Crystal  Space group  Case  Theory  Remark  Result
Ni host with I solute at T = 600 K  -  -  ML-r²SCAN  -  free energy change per solute atom on segregation from the bulk to grain boundaries -1.33 eV
amorphous Sb71Y29 oxynitride with 49% N  -  -  ML-r²SCAN+rVV10  a learned potential made the glass  formation energy per atom (E_form) -1.40 eV per atom
Ag/AlN(0001)  -  -  ML-r²SCAN with HSE06 band edges  this method failed a lab check  electron barrier height 2.10 eV
ZnSe/In0.3125Al0.6875As0.5P0.5 heterojunction, pseudomorphic on InP(110)  -  -  ML-HSE06 with spin–orbit coupling  this method failed a lab check  E_c(In0.3125Al0.6875As0.5P0.5) - E_c(ZnSe) 0.38 eV
hafnium titanium nitride (Hf5TiN5)  No. 12  -  ML-r²SCAN  -  predicted band-gap energy 0.00 eV
intermetallic HfFeRhAl  No. 216  -  ML-r²SCAN  -  effective hole mass 0.312 m_e
vanadium rhenium nitride (V3Re4N5)  No. 187  N vacancy (Vac_{N}) diffusion, path: the easiest  ML-r²SCAN on a learned potential's paths  -  barrier height for migration 2.95 eV
MgTi3O4  Pm-3m  -  ML-HSE06  -  predicted band-gap energy 0.00 eV
ScAl3(110)/rhombohedral Al2O3(11-23) stack, fit 2  -  -  ML-r²SCAN+rVV10 with HSE06 band edges  this method failed a lab check  electron barrier height 3.54 eV
β-Ga0.5Al1.5O3/β-Al0.25In0.5Ga1.25O3 heterojunction, pseudomorphic on β-Ga2O3(010)  -  -  an ML model of a dielectric-dependent hybrid with spin–orbit coupling  this method failed a lab check  E_v(β-Al1.5Ga0.5O3) - E_v(β-Al0.25In0.5Ga1.25O3) -0.27 eV
B2 Be1 Li1 O7 P1  No. 2  -  ML-B3LYP  -  high-frequency dielectric constant ε_∞ 2.51
Ba1 O6 Sb1 V1  No. 19  (111) facet, from the bulk band edges  ML-r²SCAN  -  IP 7.50 eV